This document contains no calculations or measurements, only machine-learned estimates of what each named method would give. Some random noise has been added.

In the ML-r2SCAN+rVV10 description of the Pb (111)/MgF2 (110) interface after the addition of an amount of carbon equivalent to 1/4 ML (remark: this method failed a lab check: a work of adhesion's change between two substrates), the relaxed film-substrate work of separation is 0.3 J/m2.
The ML-r2SCAN+rVV10 film-substrate work of separation (including relaxation, with the impurity remaining on the surface where it is more stable) for the CuPd (110)/ZnGa2O4 (001) interface after the addition of chromium at 0.75 monolayer coverage (remark: this method failed a lab check: a work of adhesion's change between two substrates) is 2.47 J/m2.
With exchange and correlation described by ML-r²SCAN, the impurity-modified work of separation for an overlayer of Ta (110) on C-terminated Ti3AlC (111) with oxygen at 0.17 monolayer coverage at the buried interface (remark: not checked against measurements) is about 4.68 J/m2.
The ML-r²SCAN work of adhesion (energy per area to part the interface into relaxed surfaces, leaving the impurity where the energy is lower) for Mo (110) bonded to Nb2O5 (111) with 7.9 atoms of nitrogen per square nanometre in between (remark: not checked against measurements) is 1.1 J/m2.
